Rough figures, taken from calculations and perturbed at random.

System: a missing tellurium atom adjacent to chlorine replacing tellurium in zinc-blende CdTe (No. 216) (remark: the host may rearrange around Cl_Te–v_Te(+1)); functional: approximate hybrid DFT (HSE06); pairing energy (neutral pair from neutral constituents, positive = bound): about 0.2 eV.
Using approximate hybrid DFT (HSE06), we find that the pairing energy (neutral pair from neutral constituents, positive = bound) for an interstitial chlorine atom adjacent to substitutional selenium in diamond cubic Si is about 1.88 eV.
With approximate hybrid DFT (HSE06), the pairing energy (neutral pair from neutral constituents, positive = bound) for barium replacing hafnium adjacent to aluminum replacing hafnium in m-HfO$_2$ (remark: the host may rearrange around Al_Hf–Ba_Hf(0); the host may rearrange around Ba_Hf(0)) is about 2.1 eV.
Our approximate hybrid DFT (HSE06) estimate of the pairing energy (neutral pair from neutral constituents, positive = bound) for scandium replacing hafnium adjacent to aluminum replacing hafnium in HfZrO$_4$ (No. 7, an ordered alloy) (remark: the host may rearrange around Al_Hf–Sc_Hf(0)) is about 1.78 eV.
Approximate hybrid DFT (HSE06) pairing energy (neutral pair from neutral constituents, positive = bound) for silicon replacing hafnium adjacent to carbon replacing oxygen in m-HfO$_2$: about 2.34 eV.
If approximate hybrid DFT (HSE06) is used for lanthanum replacing zirconium adjacent to lanthanum replacing zirconium in baddeleyite (ZrO$_2$) (remark: the host may rearrange around La_Zr–La_Zr(0)), the resulting pairing energy (neutral pair from neutral constituents, positive = bound) is 0.24 eV.
The approximate hybrid DFT (HSE06) number for the pairing energy (neutral pair from neutral constituents, positive = bound) of an interstitial copper atom adjacent to zinc replacing aluminum in alpha-Al$_2$O$_3$ (remark: Zn_Al–Cu_i can rearrange into a lower defect) is about 7.78 eV.
Entry for silicon replacing boron adjacent to silicon replacing boron in cubic BN: approximate hybrid DFT (HSE06) pairing energy (neutral pair from neutral constituents, positive = bound) = 2.10 eV.
Using approximate hybrid DFT (HSE06), we find that the pairing energy (neutral pair from neutral constituents, positive = bound) for yttrium replacing titanium adjacent to aluminum replacing titanium in anatase TiO$_2$ (No. 141) is 0.58 eV.
Using approximate hybrid DFT (HSE06), we find that the pairing energy (neutral pair from neutral constituents, positive = bound) for indium replacing gallium adjacent to indium replacing gallium in wurtzite GaN (No. 186) is about -0.42 eV.
At the approximate hybrid DFT (HSE06) level, the pairing energy (neutral pair from neutral constituents, positive = bound) for substitutional silicon adjacent to substitutional gallium in α-Ge is about 0.67 eV.
Approximate hybrid DFT (HSE06) predicts the pairing energy (neutral pair from neutral constituents, positive = bound) for F on O's site next to a vacancy of Sn in alpha-SnO (P4/nmm) to be about 1.20 eV.
The approximate hybrid DFT (HSE06) prediction for the pairing energy (neutral pair from neutral constituents, positive = bound) of oxygen replacing carbon adjacent to nitrogen replacing carbon in 4H-SiC (No. 186) is 0.39 eV.
Q: What is the approximate hybrid DFT (HSE06) pairing energy (neutral pair from neutral constituents, positive = bound) for an interstitial hydrogen atom adjacent to nitrogen replacing oxygen in cuprite Cu$_2$O? A: 2.2 eV.
For silicon replacing zinc adjacent to fluorine replacing oxygen in wurtzite ZnO, approximate hybrid DFT (HSE06) gives the pairing energy (neutral pair from neutral constituents, positive = bound) as -1.36 eV.
Approximate hybrid DFT (HSE06) puts the pairing energy (neutral pair from neutral constituents, positive = bound) for silicon replacing aluminum adjacent to hafnium replacing aluminum in θ-Al$_2$O$_3$ at 1.77 eV.
With exchange and correlation described by approximate hybrid DFT (HSE06), the pairing energy (neutral pair from neutral constituents, positive = bound) for an interstitial nitrogen atom adjacent to substitutional antimony in diamond cubic Si is about 1.0 eV.
For reference, the approximate hybrid DFT (HSE06) pairing energy (neutral pair from neutral constituents, positive = bound) for a gallium self-interstitial adjacent to sulfur replacing oxygen in beta-Ga$_2$O$_3$ is about 0.80 eV.
